Machine-learning estimates, not calculations

With estimated r²SCAN+rVV10, we obtain for a hexagonal Sc5Ge3(10-10)/tetragonal ZnSnAs2(110) stack (remark: this method failed a lab check: work of separation) a W_sep of 2.16 J/m^2.
Calculations on a tetragonal TeO2(101)/cubic RbCl(100) stack with estimated r²SCAN+rVV10 yield a W_sep of 0.41 J/m^2.
Calculations on an orthorhombic ZrGe2(010)/cubic CdS(100) stack with estimated r²SCAN+rVV10 (remark: this method failed a lab check: work of separation) yield a W_sep of 1.85 J/m^2.
With estimated r²SCAN+rVV10, we obtain for P-6m2 MoC(10-10) on Cmcm ScGe2(021) a W_sep of 2.78 J/m^2.
Calculations on a cubic LuS(100)/cubic NbO(100) stack with estimated r²SCAN+rVV10 yield a W_sep of 1.79 J/m^2.
Calculations on Fm-3m K2Pt(110) on C2/c BiO2(100) with estimated r²SCAN+rVV10 yield a W_sep of 1.44 J/m^2.
With estimated r²SCAN+rVV10, we obtain for Fm-3m Al(110) on Cmc21 ZrGeTe4(010) (remark: this method failed a lab check: work of separation) a W_sep of 0.54 J/m^2.
Calculations on R-3m Pt2Te3(0001) on C2/m CoGe(110) with estimated r²SCAN+rVV10 yield a W_sep of 1.3 J/m^2.
Calculations on a tetragonal Mo2B(001)/tetragonal Hf5Te4(110) stack with estimated r²SCAN+rVV10 yield a W_sep of 2.25 J/m^2.
With estimated r²SCAN+rVV10, we obtain for a Pt(001) coating on W-terminated W2B(001) (CuAl2 structure) (remark: this method has passed no lab check, and failed one on pairs that react) a W_sep of 6.7 J/m^2.
With estimated r²SCAN+rVV10, we obtain for a cubic C(111)/rhombohedral Ga2O3(0001) stack a W_sep of 1.74 J/m^2.
With estimated r²SCAN+rVV10, we obtain for a tetragonal FePt(101)/tetragonal TiH2(112) stack a W_sep of 2.82 J/m^2.
Calculations on Cr(110) on Sc2Si2O7(110) (thortveitite structure) with estimated r²SCAN+rVV10 (remark: this method failed a lab check: a work of adhesion's change between two substrates) yield a W_sep of 1.33 J/m^2.
Calculations on Fm-3m Co2FeAl(110) on P6/mmm ScB2(10-11) with estimated r²SCAN+rVV10 yield a W_sep of 3.64 J/m^2.
With estimated r²SCAN+rVV10, we obtain for Pm-3m NbRh3(110) on P42/nmc Nb4O5(100) a W_sep of 4.18 J/m^2.
With estimated r²SCAN+rVV10, we obtain for a C15 NdPt2(100)/orthorhombic Sr3As4(010) stack (remark: this method failed a lab check: work of separation) a W_sep of 1.89 J/m^2.
With estimated r²SCAN+rVV10, we obtain for a tetragonal CdSiAs2(101)/rhombohedral CuRhO2(01-12) stack a W_sep of 0.91 J/m^2.
Calculations on a hexagonal WC(10-11)/orthorhombic TiGe2(010) stack with estimated r²SCAN+rVV10 yield a W_sep of 3.19 J/m^2.
With estimated r²SCAN+rVV10, we obtain for an orthorhombic Pd3Te2(010)/fcc Rh(100) stack a W_sep of 3.23 J/m^2.
Calculations on a fcc Co(100)/β-Mn-type Mo3Al2C(100) stack with estimated r²SCAN+rVV10 yield a W_sep of 4.52 J/m^2.
With estimated r²SCAN+rVV10, we obtain for a cubic YSe(100)/hexagonal Pt2Si3(10-10) stack a W_sep of 1.75 J/m^2.
Calculations on a monoclinic Ta2Te3(20-1)/cubic SrF2(111) stack with estimated r²SCAN+rVV10 (remark: this method failed a lab check: work of separation) yield a W_sep of 0.22 J/m^2.
With estimated r²SCAN+rVV10, we obtain for a cubic BaMoO3(111)/cubic BaNbO3(100) stack a W_sep of 2.51 J/m^2.
With estimated r²SCAN+rVV10, we obtain for a cubic ZrRh3(111)/C15 HfMo2(111) stack a W_sep of 5.41 J/m^2.
Calculations on I-43d Bi4Si3O12(100) on I-42m NiSi3P4(100) with estimated r²SCAN+rVV10 yield a W_sep of 1.4 J/m^2.
Calculations on a hexagonal YB2(10-11)/monoclinic TaS3(10-2) stack with estimated r²SCAN+rVV10 yield a W_sep of 1.69 J/m^2.
Calculations on a trigonal Ta2C(0001)/tetragonal BaSe3(100) stack with estimated r²SCAN+rVV10 (remark: this method failed a lab check: work of separation) yield a W_sep of 3.81 J/m^2.
With estimated r²SCAN+rVV10, we obtain for a cubic V3Si(110)/cubic Na2S(110) stack (remark: this method failed a lab check: work of separation) a W_sep of 1.54 J/m^2.
Calculations on a tetragonal CuAl2(101)/rhombohedral SnSb2Te4(0001) stack with estimated r²SCAN+rVV10 (remark: this method failed a lab check: work of separation) yield a W_sep of 0.69 J/m^2.
With estimated r²SCAN+rVV10, we obtain for Pm-3m YPt3(100) on P213 PtAl(110) a W_sep of 3.92 J/m^2.
Calculations on P4/nmm WO3(001) on I-4 Cu2ZnSnS4(001) with estimated r²SCAN+rVV10 yield a W_sep of 0.58 J/m^2.
With estimated r²SCAN+rVV10, we obtain for a tetragonal CdGeAs2(100)/cubic CaS(100) stack a W_sep of 0.63 J/m^2.